Estimates, from a fitted model

Columns: ML-estimated dielectric constant; ML-estimated bulk modulus B [GPa]; ML-estimated formation enthalpy [eV/atom]; ML-estimated band gap [electron volts]; ML-estimated volume per atom [Å³ per atom]
In2GaAgGe2O9, 11.4 137 -1.81 3.35 12.82
silver tantalum niobium oxide AgTa0.55Nb0.45O3, 412 155 -2.16 2.81 12.18
Ti2NiP2N2O13, 9.3 59 -2.02 2.73 12.37
LiSiBSe4, 8.0 30.8 -0.66 3.02 21.8
Ba1.7Ca0.3InNbMo0.02O6.06 (#225), 33.8 148 -2.93 3.52 14.05
rubidium calcium bromide Rb4CaBr6, 5.6 14.6 -2.15 6.31 38.1
lithium silver molybdenum oxide LiAgMoO4 (#227), 8.5 71 -1.74 3.35 12.89
manganese cobalt oxide Mn6Co4O13, 11.7 175 -1.80 1.72 10.47
yttrium platinum manganese oxide YPt0.02Mn0.98O3, 17.8 170 -3.00 1.30 12.13
silver palladium fluoride Ag0.1Pd0.9F2, 6.4 83 -1.53 2.41 13.44
scandium gallium nitride Sc0.28Ga0.72N, 12.4 171 -1.03 3.63 12.05
YSClO3 (Pnma), 7.0 40.2 -2.44 5.79 18.11
CaClI, 6.5 16.5 -2.30 6.29 34.4
Li2Mg(CO3)2, 6.8 70 -2.18 6.85 9.30
praseodymium magnesium tin oxide Pr2MgSnO6, 18.5 150 -3.13 4.67 12.71
beryllium magnesium oxide Be0.6Mg0.4O, 8.7 185 -3.13 8.95 8.01
tantalum chromium neodymium oxide TaCrNdO6, 28.2 155 -3.06 2.30 12.58
Ca4NdB3Se10, 11.9 40.8 -1.35 2.39 24.4
AlC3O3, 4.84 52 -1.30 3.97 13.20
calcium tantalum magnesium oxide CaTa4Mg4O15, 24.2 167 -3.17 4.61 11.32
LiFeH4N2ClO6 (#29), 6.1 27.8 -0.85 2.87 10.88
lithium tantalum nickel oxide LiTaNiO4, 15.2 136 -2.45 3.48 10.44
Li3V0.8As0.2O4, 7.3 59 -2.42 3.53 10.64
sodium lutetium telluride NaLuTe2, 13.6 32.7 -1.44 2.30 30.5